{"compound": "PrCuZn intermetallic", "space_group": "P-62m", "method": "ML-r2SCAN", "ε2 at 2 eV excluding the intraband (Drude) term": 19}
{"compound": "BaSr5Ag6 intermetallic", "space_group": "Cmmm", "method": "ML-r2SCAN", "ε2 at 2 eV excluding the intraband (Drude) term": 7}